# Surrogate-model predictions for known or invented materials (not calculations)

* B22P3S4 (P-3m1): ML-r2SCAN G 53 GPa
* Os2Ir10Co5Ta (P-1): ML-r2SCAN G 166 GPa